| Crystal | Functional | Remark | Effective metal work function [eV] |
|---|---|---|---|
| crystalline CrNb on an amorphous HfO2 substrate, interfacial oxygen 7 nm⁻² | ML-r²SCAN | a learned potential made the glass; this method failed a lab check | 4.23 |
| Mg3Tl on amorphous ZrO2 | ML-r²SCAN | a learned potential made the glass; this method failed a lab check | 3.49 |
| Os3W on an amorphous SiO2 substrate | ML-r²SCAN | a learned potential made the glass; this method failed a lab check | 4.46 |
| crystalline NiW on an amorphous Al2O3 substrate | ML-r²SCAN | a learned potential made the glass; this method failed a lab check | 4.38 |
| HfPd on an amorphous HfO2 substrate | ML-r²SCAN | a learned potential made the glass; this method failed a lab check | 3.59 |
| crystalline MoZrC2 on an amorphous ZrO2 substrate, interfacial oxygen 7 nm⁻² | ML-r²SCAN | a learned potential made the glass; this method failed a lab check | 3.99 |
| CLu on an amorphous ZrO2 substrate | ML-r²SCAN | a learned potential made the glass; this method failed a lab check | 3.61 |
| crystalline ZrC on an amorphous Al2O3 substrate, interfacial oxygen 2 nm⁻² | ML-r²SCAN | a learned potential made the glass; this method failed a lab check | 3.54 |
| MoNi on an amorphous HfO2 substrate | ML-r²SCAN | a learned potential made the glass; this method failed a lab check | 4.14 |
| crystalline AlN on amorphous HfO2 | ML-r²SCAN | a learned potential made the glass; this method failed a lab check | 3.74 |
| crystalline ZrTiN2 on an amorphous HfSiO4 substrate | ML-r²SCAN | a learned potential made the glass; this method failed a lab check | 3.78 |
| crystalline CdNb on amorphous ZrO2 | ML-r²SCAN | a learned potential made the glass; this method failed a lab check | 3.67 |